Surrogate-model predictions

surrogate HSE06 predicts that interstitial Cr next to interstitial Cu in MgO (Fm-3m) has a defect-pair binding energy for Cr_i(+2) + Cu_i(+2) → Cr_i–Cu_i(+4) of -1.09 eV.
surrogate HSE06 gives a nearest-neighbor pair of interstitial Cu and Ge substituting for La in hexagonal La2O3 (remark: shallow levels aren't counted) a +3/+2 ionization level above the VBM of 1.87 eV.
ML-DFT-HSE06 gives vanadium in an interstitial position neighboring an oxygen monovacancy in alpha-Al2O3 (R-3c) a pair binding energy (positive = bound) for V_O^2+ + vanadium_i^3+ ⇌ (V_O–vanadium_i)^5+ of -1.78 eV.
ML-HSE06 predicts that a nearest-neighbor pair of an extra, interstitial Fe atom and a Ca atom occupying a Hf site in monoclinic HfO2 has a neutral binding energy of 5.02 eV.
ML-estimated HSE06 predicts that interstitial Fe next to interstitial Fe in silicon has a fixed-charge binding energy for Fe_i(+1) + Fe_i(+1) → Fe_i–Fe_i(+2) of 0 eV.
estimated r2SCAN predicts that interstitial Al atoms in charge state +1 in HfZrO4 (ordered ferroelectric) has a migration energy of 1.87 eV.
ML-HSE06 predicts that the P_Ge-Ni_i complex in α-quartz GeO2 (P3121) has a binding energy (positive if they attract) (between neutral defects) of 0.27 eV.
surrogate HSE06 gives the first-neighbour pair formed by the C_i defect and the Mo-on-In substitution in cubic InP (F-43m) a binding energy for all-neutral constituents of 1.33 eV.
ML-HSE06 predicts that the 1NN complex of the P-on-Si substitution with Au at a site normally held by Ge in SiGe, ordered as zinc blende (the real alloy is random) (remark: shallow levels aren't counted) has a transition level above valence band (0/-1) of 0.67 eV.
surrogate HSE06 predicts that the first-neighbour pair formed by the Be_i defect and the Fe_i defect in w-AlN has an energy gain upon Be_i(0) + Fe_i(0) → Be_i–Fe_i(0) of 0.63 eV.
ML-HSE06 predicts that substitutional germanium on the yttrium sublattice next to a Zn_Y substitution in bixbyite Y2O3 has a binding energy (positive if they attract) (Ge_Y(-3) + Zn_Y(-1) → Ge_Y–Zn_Y(-4)) of -0.27 eV.
surrogate HSE06 predicts that the +2 state of vacancy-assisted Mg on C sites (with V_C) in SiC (3C) has an energy barrier for diffusion (excluding formation) of 5.21 eV.
surrogate HSE06 gives interstitial Cu immediately neighbouring the Y-on-Ga substitution in wurtzite GaN (P63mc) a binding energy of the complex formed via Y_Ga(0) + Cu_i(+1) → Y_Ga–Cu_i(+1) of 0.28 eV.
ML-predicted HSE06 gives the first-neighbour pair formed by one Fe atom in place of a host B atom and Cl substituting for N in cubic BN (remark: shallow levels aren't counted) a thermodynamic +1/0 level above the valence band of 5.22 eV.
ML-estimated HSE06 predicts that the Cl_Se-Cr_i complex in 2H-WSe2 (remark: shallow levels aren't counted) has a +2/+1 level, VBM-referenced of 0.52 eV.
estimated r2SCAN predicts that F interstitial in charge state +1 in SrTiO3 (I4/mcm) (tetragonal) has a diffusion barrier of 1.68 eV.